Estimated by a model fitted to DFT

ML-predicted r2SCAN+rVV10 predicts that a film of TiIr₃(100) (Pm3̄m) on zinc sulfide (110) (F4̄3m) (remark: this method failed a lab check: work of separation) has a work of separation of 2.6 J/m².

ML-predicted r2SCAN+rVV10 predicts that Cmcm NiB(111) on I4/mmm VNi3(112) has a work of separation of 4.52 J/m².

ML-predicted r2SCAN+rVV10 predicts that a film of lead titanate (110) (Pm3̄m) on silicon carbide (110) (F4̄3m) has a work of separation of 3.13 J/m².

ML-predicted r2SCAN+rVV10 predicts that a film of alumina(100) (C2/m) on ScPdSb(100) (F4̄3m) has a work of separation of 0.47 J/m².